Machine-learning estimates, not calculations

| compound | theory | remark | work of separation [J/m^2] |
|---|---|---|---|
| MgPd(110) deposited on Co$_2$MnGa(110) | estimated r²SCAN+rVV10 | - | 3.16 |
| Ni(111) on Mo2B(101) (CuAl2 structure) | estimated r²SCAN+rVV10 | this method has passed no lab check, and failed one on pairs that react | 4.55 |
| R-3m RbLaO2(10-14) on R-3c LaAlO3(01-12) | estimated r²SCAN+rVV10 | - | 1.02 |
| Pbcn W2C(010) on Pm-3m TiRu(100) | estimated r²SCAN+rVV10 | - | 5.02 |
| SrIn$_2$P$_2$(0001) deposited on magnesium sulfide (100) | estimated r²SCAN+rVV10 | - | 0.62 |
| scandium(III) sulfide (001) deposited on cesium hexafluorogermanate (110) | estimated r²SCAN+rVV10 | - | 0.43 |
| platinum manganese (001) deposited on technetium(0001) | estimated r²SCAN+rVV10 | - | 4.59 |
| scandium trialuminide (110) deposited on Pd$_3$Sn(111) | estimated r²SCAN+rVV10 | - | 2.9 |
| TiAlN$_2$(110) [rock salt (100)] deposited on AuSn(10$\bar{1}$0) | estimated r²SCAN+rVV10 | - | 0.99 |
| CuBSe$_2$(110) deposited on LiTa$_3$O$_8$(110) | estimated r²SCAN+rVV10 | - | 0.48 |
| I4/mmm Hf3Te2(001) on Fm-3m NiSi2(110) | estimated r²SCAN+rVV10 | - | 0.46 |
| lanthanum(111) bonded to tantalum disilicide (10$\bar{1}$1) | estimated r²SCAN+rVV10 | this method has passed no lab check, and failed one on pairs that react | 2.84 |
| lithium(110) deposited on dysprosium(0001) | estimated r²SCAN+rVV10 | - | 1.4 |
| rhodium(111) deposited on PrPt$_2$(100) | estimated r²SCAN+rVV10 | - | 3.87 |
| ruthenium aluminide (110) bonded to B-terminated magnesium diboride (10$\bar{1}$4) | estimated r²SCAN+rVV10 | this method has passed no lab check, and failed one on pairs that react | 2.81 |
| bismuth ruthenate (111) deposited on bismuth selenide (0001) | estimated r²SCAN+rVV10 | this method failed a lab check: work of separation | 0.55 |